Surrogate-model predictions

Immm LiC (112) with a P63/mmc Pt2B (0001) overlayer; ML-r²SCAN+rVV10 (remark: this method failed a lab check: work of separation); work of separation (WoS) 1.99 J m⁻²
Pnma Ca2Si(001) on P63mc CdSe(11-20); ML-r²SCAN+rVV10; work of separation (WoS) 1.18 J m⁻²
Cmcm YSi(001) on R-3m RbHoSe2(10-11); ML-r²SCAN+rVV10 (remark: this method failed a lab check: work of separation); work of separation (WoS) 0.79 J m⁻²
Pm-3m TbMg (100) with a Pm-3m TbHg (110) overlayer; ML-r²SCAN+rVV10; work of separation (WoS) 2.1 J m⁻²
P-3m1 Ni2In3 (0001) with a Fm-3m Pt (110) overlayer; ML-r²SCAN+rVV10; work of separation (WoS) 3.99 J m⁻²
Pnma Cr3C (010) with a P63/mcm Ti5Si3 (10-10) overlayer; ML-r²SCAN+rVV10; work of separation (WoS) 5.15 J m⁻²
Ca(111) on GeO2(100) (rutile structure); ML-r²SCAN+rVV10 (remark: this method failed a lab check: a work of adhesion's change between two substrates); interfacial cleavage energy 2.45 J m⁻²
Pnma BaI2(100) on F-43m ZnS(100); ML-r²SCAN+rVV10; work of separation (WoS) 0.91 J m⁻²
Fd-3m LuRh2(100) on Pm-3m ZrRh3(100); ML-r²SCAN+rVV10; work of separation (WoS) 3.83 J m⁻²
Fmmm Cs2P3 (001) with an I41/amd Sn (110) overlayer; ML-r²SCAN+rVV10 (remark: this method failed a lab check: work of separation); work of separation (WoS) 0.28 J m⁻²
Fm-3m Al(110) on P3221 SiO2(01-11); ML-r²SCAN+rVV10 (remark: this method failed a lab check: work of separation); work of separation (WoS) 1.24 J m⁻²
P6/mmm TaB2 (10-11) with an I4/mmm In (110) overlayer; ML-r²SCAN+rVV10; work of separation (WoS) 1.52 J m⁻²
R-3c TeO3(10-11) on R-3c InF3(0001); ML-r²SCAN+rVV10; work of separation (WoS) 0.89 J m⁻²
Fm-3m Fe3Al (110) with a Pm-3m TmIn3 (110) overlayer; ML-r²SCAN+rVV10; work of separation (WoS) 2.42 J m⁻²
P42/mnm FeGa3 (111) with a Fd-3m Pd13Te3 (111) overlayer; ML-r²SCAN+rVV10 (remark: this method failed a lab check: work of separation); work of separation (WoS) 3.59 J m⁻²
R-3m KPrTe2 (0001) with a P-3m1 MgBr2 (0001) overlayer; ML-r²SCAN+rVV10; work of separation (WoS) 0.17 J m⁻²